Machine-learning estimates for possibly hypothetical materials

formula  space group  case  functional  result
La3Al4Si4  I-43m  (110) surface  ML-RPBE  adsorption energy of atomic chlorine at the GGA-RPBE level -2.06 eV
C₁₅H₁₁ClN₄(12̄0)  P1̄, no. 2  -  ML-r2SCAN  ΔE_ads(HCOO) at the r²SCAN level -0.55 eV
La2Co15Zn2  R-3m  (01-18) surface  ML-r2SCAN  Ead of Cl using r²SCAN -2.43 eV
LaNiAsO₆(0001)  P6₃22, no. 182  -  ML-RPBE  adsorption energy of atomic hydrogen at the GGA-RPBE level -1.57 eV
Al₂GeTe(110)  I4̄2d, no. 122  -  an ML model of the study of adsorption in HSE06 (starting from r²SCAN+rVV10's structures)  hybrid-DFT (HSE06) adsorption energy for *O -0.59 eV
YSb₂Mo(010)  Cmcm, no. 63  -  an ML model of the study of adsorption in HSE06+D4 (starting from r²SCAN's structures)  energy change on oxygen adsorption using the HSE06 hybrid functional with Grimme's D4 dispersion -0.93 eV
NiAs₂Ru₂O₇(112)  Imma, no. 74  -  an ML model of the study of adsorption in HSE06+D4 (starting from r²SCAN's structures)  adsorption energy E_ads of CO calculated using HSE06 with the D4 dispersion correction -2.41 eV
Rh₂SbTe₃(010)  Pc, no. 7  -  an ML model of the study of adsorption in HSE06+D4 (starting from r²SCAN's structures)  energy change on hydrogen adsorption using the HSE06 hybrid functional with Grimme's D4 dispersion -0.29 eV
Hf₄In₂C₃(011̄4)  P3̄m1, no. 164  -  an ML model of the study of adsorption in HSE06 (starting from r²SCAN's structures)  hybrid-DFT (HSE06) adsorption energy for *O -1.85 eV
Rh5Si3  Pbam  (021) surface  an ML model of the study of adsorption in HSE06 (starting from r²SCAN's structures)  HSE06 adsorption energy of CO -2.21 eV
Ga₃Si(111)  Pm3̄m, no. 221  -  ML-r2SCAN  Ead of F using r²SCAN -0.77 eV
Cu₃Co₄O₁₂(110)  Fd3̄m, no. 227  -  ML-RPBE  RPBE Ead(OOH) 3.96 eV
Sc6MoO12  R-3  (0001) surface  an ML model of the study of adsorption in HSE06+D4 (starting from r²SCAN's structures)  adsorption energy E_ads of NH₃ calculated using HSE06 with the D4 dispersion correction -1.01 eV
V₅S₄(110)  I4/m, no. 87  -  an ML model of the study of adsorption in HSE06 (starting from r²SCAN's structures)  hybrid-DFT (HSE06) adsorption energy for *H 0.13 eV
Sc₃Ca₂Bi₃(0001)  P6₃/mcm, no. 193  -  an ML model of the study of adsorption in HSE06+D4 (starting from r²SCAN+rVV10's structures)  adsorption energy E_ads of CH₃ calculated using HSE06 with the D4 dispersion correction -0.25 eV
Pd5Te4  P21/c  (10-2) surface  ML-RPBE  adsorption energy of atomic sulfur at the GGA-RPBE level 0.35 eV
WB(111)  Cmcm, no. 63  -  an ML model of the study of adsorption in HSE06 (starting from r²SCAN's structures)  HSE06 adsorption energy of H₂O -0.69 eV
SrAgGe₃(110)  I4mm, no. 107  -  ML-RPBE  RPBE Ead(CO) -0.29 eV
Lu₂ScAl₃(011̄2)  R3̄m, no. 166  -  ML-r2SCAN  ΔE_ads(NH₃) at the r²SCAN level -1.22 eV
Ca₃Sn₂O(150)  Cmcm, no. 63  -  an ML model of the study of adsorption in HSE06 (starting from r²SCAN's structures)  hybrid-DFT (HSE06) adsorption energy for *N 0.19 eV
Zn₂Co₅Si₁₆MoPd₁₆(001)  I4mm, no. 107  -  an ML model of the study of adsorption in HSE06 (starting from r²SCAN's structures)  hybrid-DFT (HSE06) adsorption energy for *H -0.27 eV
AlMo(BO₃)₂(011̄2)  R32, no. 155  -  ML-RPBE  adsorption energy of atomic nitrogen at the GGA-RPBE level 1.44 eV
Ta₂Rh₆B(101̄2)  P3̄m1, no. 164  -  ML-r2SCAN  Ead of N using r²SCAN -1.06 eV
ScAlCO(011̄2)  R3̄m, no. 166  -  ML-r2SCAN  ΔE_ads(H₂O) at the r²SCAN level -0.86 eV